Values estimated by a neural network (not calculations)

At the ML-r²SCAN+rVV10 level, amorphous In79Sn15Ni6 oxide (remark: a learned potential made the glass) shows a ΔEf of -1.77 eV per atom.

At the ML-r²SCAN+rVV10 level, BSiZrOxNy glass (B:Si:Zr = 47:45:8, O:N = 84:16) (remark: a learned potential made the glass) shows a Young's modulus of 62 GPa.

At the ML-RPBE level, the (100) face of Ti₂CPt in I4₁/amd shows a RPBE adsorption energy of H of -0.58 eV.

According to ML-r²SCAN with HSE06 band edges, NbRh3 on AlN(0001) (remark: this method failed a lab check) has a Schottky barrier height for electrons of 3.29 eV.